Approximate values from a learned model for materials that may not exist (not first-principles results).

[ML-r2SCAN meta-GGA] trigonal Au2 Ga2 La1 Sn1 (space group P-3m1, No. 164): plasma frequency = 5.13 eV
[ML-r2SCAN, from the Fermi surface] orthorhombic Ag3 Al1 Ca1 Pd2 Sr2 (space group Cmcm, No. 63): mean plasma frequency = 3.74 eV
[ML-r2SCAN meta-GGA] rhombohedral N1 S2 Y4 (space group R-3m, No. 166): plasma frequency = 2.60 eV
[ML-r2SCAN meta-GGA] orthorhombic Ge1 Pd1 Ta1 Zn1 (space group Amm2, No. 38): plasma frequency = 3.52 eV
[ML-r2SCAN meta-GGA] tetragonal La5 Si2 Sn1 (space group I4/mcm, No. 140): plasma frequency = 1.70 eV
[ML-r2SCAN meta-GGA] monoclinic Ga2 Re3 Zn3 (space group C2/m, No. 12): plasma frequency = 3.01 eV
[ML-r2SCAN meta-GGA] tetragonal Ga3 Mn1 Pt4 Y2 (space group P-4m2, No. 115): plasma frequency = 2.87 eV
[ML-r2SCAN meta-GGA] Ba3Au3Ga (space group C2/m): plasma frequency = 2.31 eV
[ML-r2SCAN meta-GGA] Nb3Cr8Al (space group P3m1): plasma frequency = 2.89 eV
[ML-r2SCAN meta-GGA] tetragonal Cr1 Mn1 P2 Sr1 (space group I-4m2, No. 119): plasma frequency = 2.32 eV
[ML-r2SCAN meta-GGA] orthorhombic Ag4 Pd5 Y1 (space group Pmma, No. 51): plasma frequency = 4.38 eV
[ML-r2SCAN meta-GGA] orthorhombic Al4 Rh1 Tc1 (space group Pmma, No. 51): plasma frequency = 3.24 eV
[ML-r2SCAN meta-GGA] monoclinic N1 O3 P2 Y6 (space group C2/m, No. 12): plasma frequency = 3.61 eV
[ML-r2SCAN+rVV10] rhombohedral Au1 Ba1 Ga1 La1 (space group R3m, No. 160): plasma frequency = 2.61 eV
[ML-r2SCAN+rVV10] hexagonal C1 Sn1 Sr2 (space group P6/mmm, No. 191): plasma frequency = 3.42 eV
[ML-r2SCAN+rVV10] rhombohedral Ce6 S12 Sb1 (space group R-3, No. 148): plasma frequency = 0.29 eV
[ML-r2SCAN meta-GGA] rhombohedral Hf2 Pd9 Y1 (space group R-3m, No. 166): plasma frequency = 3.17 eV
[ML-r2SCAN meta-GGA] tetragonal Cu1 In6 Pd15 Sc14 (space group P4/mmm, No. 123): plasma frequency = 4.05 eV
[ML-r2SCAN meta-GGA] hexagonal In1 Rh2 Sn1 Tb2 (space group P-62m, No. 189): plasma frequency = 3.36 eV
[ML-r2SCAN meta-GGA] monoclinic Li2 Mn2 S6 V1 (space group C2/m, No. 12): plasma frequency = 1.21 eV
[ML-r2SCAN meta-GGA] monoclinic P64 Ta1 V15 (space group C2, No. 5): plasma frequency = 0.61 eV
[ML-r2SCAN meta-GGA] Ba2Si3Al5 (space group P-4m2): plasma frequency = 4.42 eV
[ML-r2SCAN meta-GGA] Ti2WP2 (space group P4/mbm): plasma frequency = 4.14 eV
[ML-r2SCAN meta-GGA] monoclinic Ag2 Ca3 Ga1 In1 Pd1 (space group C2, No. 5): plasma frequency = 3.62 eV